Within ML-r2SCAN, monoclinic calcium fluoride CaF<sub>2</sub> (P2<sub>1</sub>/c) is found to have a vibrational free energy (100 K) of 45.6 meV/atom. Within ML-r2SCAN, YNb2LaC2 (P63/mmc) is found to have a vibrational free energy (100 K) of 46.2 meV/atom. Within ML-r2SCAN+rVV10, HoGaRuSeBr7 (Pmmn) is found to have a vibrational free energy (100 K) of 16.1 meV/atom. Within ML-r2SCAN+rVV10, cubic ordered Cs<sub>1.2</sub>K<sub>0.8</sub>Sb (Fm-3m) is found to have a vibrational free energy (100 K) of -0.4 meV/atom.